Machine-learning estimates, not calculations

According to ML-predicted r2SCAN+rVV10, NiTe2(0001)/ZrB2(10-11) has a separation work of 1.48 J/m2.
At the ML-predicted r2SCAN+rVV10 level, Ag2O3(010)/TlInSe2(110) shows a separation work of 1.9 J/m2.
According to ML-predicted r2SCAN+rVV10, Ti3AlC2(0001)/FePt(101) has a separation work of 4.69 J/m2.
According to ML-predicted r2SCAN+rVV10, Hf5Ge3(10-11)/DyCl3(010) (remark: this method failed a lab check: work of separation) has a separation work of 1.23 J/m2.
At the ML-predicted r2SCAN+rVV10 level, GdSb(100)/GaSb(100) (remark: this method failed a lab check: work of separation) shows a separation work of 1.22 J/m2.
According to ML-predicted r2SCAN+rVV10, SrAg5(0001)/zinc-blende BN(111)A (remark: this method failed a lab check: work of separation) has a separation work of 1.65 J/m2.
According to ML-predicted r2SCAN+rVV10, FeCo(110)/ZrRh3(100) has a separation work of 4.24 J/m2.
According to ML-predicted r2SCAN+rVV10, K(110)/NbRh3(100) has a separation work of 1.23 J/m2.